Estimates for ideal, clean interfaces

{"formula": "orthorhombic Pd2B(010) with a tetragonal ZrSiS(001) overlayer", "xc": "estimated r2SCAN+rVV10", "W_sep [J/m2]": 1.18}
{"formula": "face-centered cubic Th(111) with a tetragonal WB(001) overlayer", "xc": "estimated r2SCAN+rVV10", "W_sep [J/m2]": 3.7}
{"formula": "tetragonal Ta2B(001) with a face-centered cubic Rh(100) overlayer", "xc": "estimated r2SCAN+rVV10", "W_sep [J/m2]": 6.01}
{"formula": "MgCu2-type YPt2(110) with a cubic YZn(100) overlayer", "xc": "estimated r2SCAN+rVV10", "W_sep [J/m2]": 3.59}
{"formula": "R-3m PtTe(0001) on P42/mnm SnO2(110)", "xc": "estimated r2SCAN+rVV10", "remark": "this method failed a lab check: work of separation", "W_sep [J/m2]": 0.49}
{"formula": "cubic InP(110) with a monoclinic ZrS3(001) overlayer", "xc": "estimated r2SCAN+rVV10", "W_sep [J/m2]": 0.24}
{"formula": "Sr(001) on Ti2N(111) (anti-rutile structure)", "xc": "estimated r2SCAN+rVV10", "remark": "this method has passed no lab check, and failed one on pairs that react", "W_sep [J/m2]": 1.29}
{"formula": "monoclinic HfO2(111) with a cubic Ca(100) overlayer", "xc": "estimated r2SCAN+rVV10", "remark": "this method failed a lab check: work of separation", "W_sep [J/m2]": 1.13}
{"formula": "C2/m Nb2Se(001) on R-3m NaRhO2(10-14)", "xc": "estimated r2SCAN+rVV10", "remark": "this method failed a lab check: work of separation", "W_sep [J/m2]": 1.39}
{"formula": "P63/m Nb3S4(11-20) on Fm-3m ThO2(110)", "xc": "estimated r2SCAN+rVV10", "remark": "this method failed a lab check: work of separation", "W_sep [J/m2]": 0.72}
{"formula": "cubic LaS(100) with an anti-ThCr2Si2-type La2BiO2(101) overlayer", "xc": "estimated r2SCAN+rVV10", "W_sep [J/m2]": 1.07}
{"formula": "film of Ir(001) on Ca-terminated CaTiO3(010) (orthorhombic perovskite structure)", "xc": "estimated r2SCAN+rVV10", "remark": "this method failed a lab check: a work of adhesion's change between two substrates", "W_sep [J/m2]": 1.82}
{"formula": "film of Au(111) on Zr-terminated SrZrO3(010) (orthorhombic perovskite structure)", "xc": "estimated r2SCAN+rVV10", "remark": "this method failed a lab check: a work of adhesion's change between two substrates", "W_sep [J/m2]": 0.96}
{"formula": "Fm-3m MgS(100) on Cmcm NaAlF4(010)", "xc": "estimated r2SCAN+rVV10", "W_sep [J/m2]": 0.33}
{"formula": "rhombohedral RbTbS2(10-14) with a B2 NdCd(100) overlayer", "xc": "estimated r2SCAN+rVV10", "remark": "this method failed a lab check: work of separation", "W_sep [J/m2]": 1.39}
{"formula": "trigonal Sc2C(01-11) with a hexagonal Ru(10-10) overlayer", "xc": "estimated r2SCAN+rVV10", "W_sep [J/m2]": 3.82}
{"formula": "film of Ni(001) on RhSi(001) (FeSi structure)", "xc": "estimated r2SCAN+rVV10", "remark": "this method has passed no lab check, and failed one on pairs that react", "W_sep [J/m2]": 3.79}
{"formula": "cubic LiBr(100) with a fluorite-type PtIn2(111) overlayer", "xc": "estimated r2SCAN+rVV10", "remark": "this method failed a lab check: work of separation", "W_sep [J/m2]": 0.34}
{"formula": "P6/mmm NbAu2(10-10) on R-3m CsICl2(10-11)", "xc": "estimated r2SCAN+rVV10", "remark": "this method failed a lab check: work of separation", "W_sep [J/m2]": 2.63}
{"formula": "rhombohedral Fe2O3(0001) with an orthorhombic TiGe2(010) overlayer", "xc": "estimated r2SCAN+rVV10", "remark": "this method failed a lab check: work of separation", "W_sep [J/m2]": 1.84}
{"formula": "P-31m Ta2N(10-10) on Pbcn W2C(010)", "xc": "estimated r2SCAN+rVV10", "W_sep [J/m2]": 7.15}
{"formula": "film of V(110) on TaN(110) (rock salt structure)", "xc": "estimated r2SCAN+rVV10", "remark": "this method has passed no lab check, and failed one on pairs that react", "W_sep [J/m2]": 4.94}
{"formula": "R-3m Ti8C5(01-12) on I-42d CuAlTe2(110)", "xc": "estimated r2SCAN+rVV10", "remark": "this method failed a lab check: work of separation", "W_sep [J/m2]": 1.79}
{"formula": "trigonal Li2CeP2(0001) with a tetragonal Ag2BaGeS4(110) overlayer", "xc": "estimated r2SCAN+rVV10", "W_sep [J/m2]": 0.82}
{"formula": "tetragonal Cr5B3(112) with a tetragonal PaAs2(001) overlayer", "xc": "estimated r2SCAN+rVV10", "W_sep [J/m2]": 3.14}
{"formula": "hexagonal AlB2(0001) with a L12 VRh3(111) overlayer", "xc": "estimated r2SCAN+rVV10", "W_sep [J/m2]": 4.72}
{"formula": "hexagonal BaAg5(10-10) with a body-centered cubic V(100) overlayer", "xc": "estimated r2SCAN+rVV10", "W_sep [J/m2]": 2.52}
{"formula": "P42/n Hf3Ge(100) on Pm-3m NbIr3(100)", "xc": "estimated r2SCAN+rVV10", "W_sep [J/m2]": 5.45}
{"formula": "tetragonal ZrH2(101) with an orthorhombic BaPd(010) overlayer", "xc": "estimated r2SCAN+rVV10", "W_sep [J/m2]": 0.81}
{"formula": "film of Mg(0001) on B-terminated ScB2(0001) (aluminium diboride structure)", "xc": "estimated r2SCAN+rVV10", "remark": "this method has passed no lab check, and failed one on pairs that react", "W_sep [J/m2]": 4.07}
{"formula": "half-Heusler TaRuSb(110) with a cubic SrO(100) overlayer", "xc": "estimated r2SCAN+rVV10", "W_sep [J/m2]": 1.25}
{"formula": "rhombohedral BaSiF6(11-20) with a FeSi-type PdGa(111) overlayer", "xc": "estimated r2SCAN+rVV10", "remark": "this method failed a lab check: work of separation", "W_sep [J/m2]": 0.32}